Crystal, Space group, Functional, Remark, Result
AgLi3F4, Pmn21, ML-r²SCAN shifted to the HSE06 gap, -, optical absorption coefficient for vertical transitions at a wavelength of 589 nm 0.0 per μm
Ir3NiAl3Mn7, Imma, ML-DFT-r2SCAN, -, elastic constant C13 111 GPa
CdAuAg, P-62m, ML-DFT-r2SCAN, -, position of the lowest plasmon resonance 8.4 eV
Sn2Rh2Sm, P4/nmm, ML-DFT-r2SCAN, -, minimum unscreened plasma frequency 2.63 eV
Al3Pt2Si, Cmc21, ML-DFT-r2SCAN, -, R at the reflectance dip 31.6 %
R-3 CaSnO3(01-12) on Cmce LaOS(110), -, ML-r²SCAN+rVV10 with HSE06 band edges, -, barrier height for electrons going from LaOS to CaSnO3 -0.70 eV
NiB4O7, Cmcm, ML-r²SCAN+U, -, zero-point vibrational energy 124 meV/atom
NdSe3, Cmcm, ML-r²SCAN+rVV10, -, bulk modulus B 52 GPa
Zn2Cs3Br2F5, I4/mmm, ML-r²SCAN+rVV10, -, m_h (∥ ab) 1.78 mₑ
W2Ta, Fmmm, ML-DFT-r2SCAN, -, max. phonon frequency 223 cm-1
GaN(10-10)/Rh3Se8 interface, -, ML-r²SCAN with HSE06 band edges, this method failed a lab check, p-type Schottky barrier height 1.70 eV
Mo3Bi2CuGaO14, C2, ML-r²SCAN+U and HSE06, -, maximum energy harvesting figure of merit 3.69 GPa
Ga3Mn3LuCe2S12, P-4m2, ML-DFT-r2SCAN, -, elastic constant C13 47 GPa
Co2Zr4BaSi2O2, Amm2, ML-DFT-r2SCAN, -, average interband dielectric loss factor ε″ over the 800–2500 nm band 22.6
FeCuTeO6, P42nm, ML-r²SCAN+U and HSE06, -, ε_ion 10.1
BaLaAgS3, P-4, ML-r²SCAN+rVV10, -, total magnetic moment per atom 0.000 μ_B/atom
C14H17NO2S3, P-1, ML-r²SCAN+rVV10, -, estimated smallest direct gap 2.46 eV
ordered Cd0.5Zn0.5S, Cm, ML-DFT-r2SCAN, -, sound velocity v_T (shear mode) 2.32 km/s
SnZrMg, I4/mmm, ML-DFT-r2SCAN, -, absorption cross section per unit volume of a small sphere in water from 700 to 1350 nm 6.30 μm²/μm³
Rh3Ni3C, P31m, ML-DFT-PBEsol, -, maximum local magnetic moment 0.50 μB
Tc3Mn11Mg2P14, P1, ML-DFT-r2SCAN, -, T_D 471 K
SnNiF6, R-3, ML-r²SCAN+U, -, phonon free energy at 298 K 21 meV/atom
C4H8BF4LiO, P21/c, ML-r²SCAN+rVV10 shifted to the HSE06 gap, -, birefringence at 589 nm 0.0171
YNiPd2Zn4, R-3m, ML-DFT-r2SCAN, -, resistivity × MFP along the best axis 10.0 ×10⁻¹⁶ Ω m²